# Learned estimates of DFT results for known or invented materials (not calculations)

ML-DFT-PBEsol gives Al3Ga4Ni2B6 (space group P6/mmm) a resistivity ρ at 300 K of 13.5 μΩ cm.
ML-DFT-r2SCAN predicts that Ta2CuTe6 (space group Cmcm) has a resistivity ρ at 300 K of 110 μΩ cm.
ML-DFT-r2SCAN predicts that Nb₄Sc₇GeC₁₂ (space group #156) has a resistivity ρ at 300 K of 48 μΩ cm.
ML-DFT-r2SCAN gives HfSiSe (space group P4/nmm) a resistivity ρ at 300 K of 16.9 μΩ cm.
ML-DFT-r2SCAN predicts that ScSi3 (space group Cmcm) has a resistivity ρ at 300 K of 17.8 μΩ cm.
ML-PBEsol+SOC gives Au₆W₃Pt₂Fe (space group #71) a resistivity ρ at 300 K of 30.8 μΩ cm.
ML-DFT-r2SCAN predicts that GaPdZr (space group #190) has a resistivity ρ at 300 K of 192 μΩ cm.
ML-DFT-r2SCAN gives Er6N3S2 (space group P-3m1) a resistivity ρ at 300 K of 38.1 μΩ cm.
ML-DFT-PBEsol predicts that Zr₄La₃NaN₈ (space group #15) has a resistivity ρ at 300 K of 33.8 μΩ cm.
ML-DFT-PBEsol predicts that V₃Co₂Mn (space group #123) has a resistivity ρ at 300 K of 34.0 μΩ cm.
ML-DFT-r2SCAN predicts that CaIn4Si3 (space group P-3) has a resistivity ρ at 300 K of 53 μΩ cm.
ML-DFT-r2SCAN gives Au₂Ni₂Zr (space group #139) a resistivity ρ at 300 K of 14.7 μΩ cm.
ML-DFT-r2SCAN predicts that ScMoN2 (space group P3m1) has a resistivity ρ at 300 K of 75 μΩ cm.
ML-DFT-r2SCAN gives FeNbB₂ (space group #62) a resistivity ρ at 300 K of 47 μΩ cm.
ML-DFT-PBEsol gives PdSn₈In₅Mn (space group #160) a resistivity ρ at 300 K of 54 μΩ cm.
ML-DFT-r2SCAN predicts that Sc8Ta3N8 (space group Amm2) has a resistivity ρ at 300 K of 40.4 μΩ cm.